Estimates for ideal, clean interfaces

Formula; Theory; Remark; Work of interfacial separation [J m-2]
P-3m1 SrMg2N2(0001) on Fm-3m PbF2(111); estimated r2SCAN+rVV10; -; 0.86
GeTe (110) [Fm-3m] covered by HoTl (110) [Pm-3m]; estimated r2SCAN+rVV10; this method failed a lab check: work of separation; 1.44
SiO2 (110) [I-42d] covered by BaBr2 (100) [Pnma]; estimated r2SCAN+rVV10; -; 1.1
Nb5B6 (010) [Cmmm] covered by W2C (101) [Pbcn]; estimated r2SCAN+rVV10; -; 4.59
VFeSb (110) [F-43m] covered by Mg (10-11) [P6_3/mmc]; estimated r2SCAN+rVV10; this method failed a lab check: work of separation; 2.19
Cu2MgSiSe4 (010) [Pmn2_1] covered by Pd3Te2 (110) [Cmcm]; estimated r2SCAN+rVV10; this method failed a lab check: work of separation; 0.74
KTaO3 (110) [Pm-3m] covered by VFeSb (110) [F-43m]; estimated r2SCAN+rVV10; -; 1.86
IrGe (001) [Pnma] covered by Pt3Ge (211) [I4/mcm]; estimated r2SCAN+rVV10; -; 2.94
RuTe2 (100) [Pa-3] covered by RuAs2 (101) [Pnnm]; estimated r2SCAN+rVV10; -; 1.96
I-42m Zr3GeO8(001) on Immm K2PtS2(001); estimated r2SCAN+rVV10; -; 0.59
R-3m MgCN2(01-12) on P42/mnm GeO2(110); estimated r2SCAN+rVV10; -; 0.73
P-3m1 Ag2BaS2(10-11) on P-3m1 BaMg2P2(10-11); estimated r2SCAN+rVV10; -; 1.16
LaSeF (10-10) [P6_3/mmc] covered by Fe (100) [Im-3m]; estimated r2SCAN+rVV10; this method failed a lab check: work of separation; 0.44
InF3 (10-14) [R-3c] covered by Rh (100) [Fm-3m]; estimated r2SCAN+rVV10; this method failed a lab check: work of separation; 1.34
LaPd3 (111) [Pm-3m] covered by TaN (10-10) [P-62m]; estimated r2SCAN+rVV10; -; 3.69
InSe (0001) [P-6m2] covered by TiN (100) [Fm-3m]; estimated r2SCAN+rVV10; this method failed a lab check: work of separation; 0.5
Pt (111) [Fm-3m] covered by MoO2 (010) [P2_1/c]; estimated r2SCAN+rVV10; -; 1.94
WO3 (001) [P4/nmm] covered by HfMo2 (100) [Fd-3m]; estimated r2SCAN+rVV10; this method failed a lab check: work of separation; 3.43
ZnS (100) [F-43m] covered by PdAs2 (100) [Pa-3]; estimated r2SCAN+rVV10; this method failed a lab check: work of separation; 0.64
P63/mmc Zr(10-10) on Fm-3m Pd(111); estimated r2SCAN+rVV10; -; 5.04
LaPb3 (110) [Pm-3m] covered by YbSi2 (10-11) [P6/mmm]; estimated r2SCAN+rVV10; -; 1.17
YPo (100) [Fm-3m] covered by Ag3Sn (001) [Pmmn]; estimated r2SCAN+rVV10; -; 1.16
C2/m TaAs2(20-1) on R-3m MgCN2(01-12); estimated r2SCAN+rVV10; this method failed a lab check: work of separation; 0.47
P63mc GaN(0001)A on Pbam Ca2SnO4(010); estimated r2SCAN+rVV10; -; 2.49